Machine-learning estimates, not calculations

CoAl(110) on N-ended TaN(10−12) (tungsten carbide structure) / surrogate r²SCAN+rVV10 (remark: this method has passed no lab check, and failed one on pairs that react) / interfacial work of separation: 2.4 J/m^2
Pm-3n Mo3Ge(111) on P-3m1 CaI2(0001) / surrogate r²SCAN+rVV10 (remark: this method failed a lab check: work of separation) / interfacial work of separation: 0.5 J/m^2
Pm-3m LuMg(110) on Immm Sr2PdO3(001) / surrogate r²SCAN+rVV10 (remark: this method failed a lab check: work of separation) / interfacial work of separation: 1.6 J/m^2
IrGe (001) (Pnma)/BaWO$_{4}$ (112) (I4$_{1}$/a) junction / surrogate r²SCAN+rVV10 (remark: this method failed a lab check: work of separation) / interfacial work of separation: 0.6 J/m^2
Pm-3m LuPd(110) on I-42m V3S(101) / surrogate r²SCAN+rVV10 / interfacial work of separation: 2.7 J/m^2
RbI (110) (Fm$\bar{3}$m)/GdGaO$_{3}$ (100) (Pnma) junction / surrogate r²SCAN+rVV10 / interfacial work of separation: 0.6 J/m^2
Ti (10$\bar{1}$1) (P6$_{3}$/mmc)/ZnV$_{2}$O$_{6}$ (10$\bar{1}$) (C2/m) junction / surrogate r²SCAN+rVV10 (remark: this method failed a lab check: work of separation) / interfacial work of separation: 5.2 J/m^2
ZnCr$_{2}$O$_{4}$ (100) (Fd$\bar{3}$m)/CoO (100) (Fm$\bar{3}$m) junction / surrogate r²SCAN+rVV10 / interfacial work of separation: 1.5 J/m^2